formula, symmetry, functional, average electron effective mass [mₑ]
HgC10N2H8Br2, Cmmm, ML-r²SCAN+rVV10, 2.36
Zn2TiWO6, R3, ML-r²SCAN+U, 2.27
Li4AlRh3O8, R-3m, ML-r²SCAN, 1.17
YSbS3, Pnma, ML-r²SCAN, 0.59
RbHf6(CN2)2F21, C2/m, ML-r²SCAN, 10.2
NbAsPCl13, C2, ML-r²SCAN+rVV10, 6.4
K3Bi2NpTe6, C2/m, ML-r²SCAN+rVV10, 0.54
Ba2PdZrO6, Fm-3m, ML-r²SCAN, 0.45
KAl3SnP4, R3m, ML-r²SCAN+rVV10, 0.44
Tl2KGaF6, I4/mmm, ML-r²SCAN, 0.61
YAg2SbSe4, P2/m, "ML-r²SCAN+rVV10, without spin-orbit coupling, over all directions", 0.215
BiAg5Se4, P-1, ML-r²SCAN, 0.28
Cs4OF2, C2/m, ML-r²SCAN+rVV10, 0.47
Co3(AsO4)2, P21/c, ML-r²SCAN+U, 0.44
ordered In0.5Ga0.5F3, R-3, ML-r²SCAN, 0.52
C24H22CoN8O4Se2, P-1, ML-r²SCAN+rVV10, 10.5